README: all listed values are machine-learned estimates of what the stated method would give and should not be cited as calculations or measurements. Some random noise has been added.

Applied to a single F atom replacing O with a single C atom replacing La as its nearest neighbour in LaAlO3, ML-predicted HSE06 gives the pair binding energy (energy of the isolated neutral defects minus that of the neutral pair) as 1.41 eV.
The value we adopt for the ML-predicted r2SCAN dopant segregation energy of the Li_i defect at the interface of Gd3Si5 on Si(110) (remark: an idealized interface) is -0.9 eV.
ML-predicted HSE06 total binding energy (fully separated minus clustered, neutral charge states throughout) for a vacancy decorated with one Ge and two Te on adjacent substitutional sites in Si (Fd-3m): 6.4 eV.
The ML-predicted r2SCAN number for the relaxed work of separation (cost per unit area of detaching the film, with the impurity on the more favourable face) of the Au(001)/CrB-type TaB(101) boundary decorated with O at an areal density of 2.5 nm^-2 (remark: not checked against measurements) is 1.82 J/m2.
